Surrogate-model predictions

At the ML-HSE06 level, the oxygen–sodium complex (O(i)–Na(i)) in monoclinic HfO2 shows a pair binding energy (isolated defects minus complex) for (Na(i)-O(i)) (q = +2) from Na(i) (q = +1) + O(i) (q = +1) of -0.04 eV.